# Output of a DFT surrogate for possibly hypothetical materials (not calculations)

tetragonal TiAl₃(112)/HfO₂(010) (Pbca) Schottky contact by ML-r²SCAN+rVV10 with HSE06 band edges (remark: this method failed a lab check) → n-type barrier height 1.34 eV
β-MoTe₂(001)/post-perovskite CaPtO₃(010) Schottky contact by ML-r²SCAN+rVV10 with HSE06 band edges (remark: this method failed a lab check) → n-type barrier height 1.95 eV
TaN(112̄0) (P6̄2m)/B3 BeTe(100) Schottky contact, lattice match 2 by ML-r²SCAN+rVV10 with HSE06 band edges (remark: this method failed a lab check) → n-type barrier height 2.25 eV
face-centered cubic Ag(111)/monoclinic AlWO₄(201̄) Schottky contact by ML-r²SCAN+rVV10 with HSE06 band edges (remark: this method failed a lab check) → n-type barrier height 0.31 eV
tetragonal Nb₂₁S₈(110)/monoclinic As₂Se₃(010) Schottky contact by ML-r²SCAN+rVV10 with HSE06 band edges (remark: this method failed a lab check) → n-type barrier height 1.21 eV
P63/mmc MnSb(10-10) on Pnnm PtO2(110) by ML-r²SCAN+rVV10 with HSE06 band edges (remark: this method failed a lab check) → n-type barrier height 0.88 eV
L12 NbRh₃(100)/B1 MgO(100) Schottky contact by ML-r²SCAN+rVV10 with HSE06 band edges (remark: this method failed a lab check) → n-type barrier height 2.78 eV
β-MoTe₂(001)/orthorhombic AlGaN₂(100) [wurtzite (11-20)] Schottky contact, lattice match 4 by ML-r²SCAN+rVV10 with HSE06 band edges (remark: this method failed a lab check) → n-type barrier height 2.58 eV
monoclinic Pt₃Si(101̄)/tetragonal Sr₄As₂O(001) Schottky contact by ML-r²SCAN+rVV10 with HSE06 band edges (remark: this method failed a lab check) → n-type barrier height 0.78 eV
CaF2-type NiSi₂(110)/cubic K₂O(110) Schottky contact, lattice match 2 by ML-r²SCAN+rVV10 with HSE06 band edges (remark: this method failed a lab check) → n-type barrier height 1.11 eV
cubic PdCu₃(111)/cubic HgF₂(111) Schottky contact by ML-r²SCAN+rVV10 with HSE06 band edges (remark: this method failed a lab check) → n-type barrier height -0.07 eV
Immm V3B4(001) on Pm-3m SrZrO3(110) by ML-r²SCAN+rVV10 with HSE06 band edges (remark: this method failed a lab check) → n-type barrier height 0.87 eV